Estimates, from a fitted model

Columns: ML-estimated formation enthalpy [eV/atom]; ML-estimated bulk modulus B [GPa]
GeI9Re3Se7, -0.22 15
CeF4Li, -4.02 75
VCo2P, -0.60 220
C10Gd9Ge15Rb, -0.33 90
AuAs2, -0.02 100
Cr0.95Ir0.05, 0.06 180
AlI, -0.49 17
Rh7Tl, 0.05 220
SnS2Pt2OsSe6, -0.41 55
As2BiK3, -0.45 18
As3Gd3Mn2O14, -2.55 110
Ge4Li17, -0.33 28
ZrCo2Si (Fm-3m), -0.67 190
CsNi, 0.13 13
Ni4Zr3 (R-3), -0.48 140
CEr2F2, -2.69 110